Surrogate-model predictions

Crystal  Symmetry  Case  Theory  Result
zinc-blende GaSb  F-43m  P_Sb substitutional defect and La substituting for Ga side by side  ML-estimated HSE06  pair binding energy at total charge 0 0.41 eV
tetragonal rutile SnO2  -  vanadium in an interstitial position complexed with aluminum on the tin site  ML-HSE06  E_b (energy released on pairing) for neutral defects 3.12 eV
polar orthorhombic HfO2  -  Be atom occupying a Hf site next to a C atom occupying an O site  surrogate HSE06  stabilization energy of the pair in Be_Hf(-2) + C_O(-2) → Be_Hf–C_O(-4) -0.68 eV
wurtzite GaN  P63mc  Si_Ga-V_N complex  ML-estimated HSE06  neutral-state association energy 0.3 eV